Neural-network predictions for real and hypothetical materials.

crystal & symmetry & functional & remark & result \\
\hline
MgReO3(100) & C2/m & ML-r2SCAN & - & surface energy 0.91 J/m^2 \\
LaOCl(001)/Cr(110) interface & - & ML-r²SCAN+rVV10 & this method failed a lab check & interfacial cleavage energy 0.74 J/m^2 \\